ML-r2SCAN+rVV10 predicts that melt-quenched amorphous 80.4SiO2-11.7Ga2O3-7.8SnO2 (mol%) (remark: a learned potential made the glass) has a gravimetric density of 2.88 g/cm3.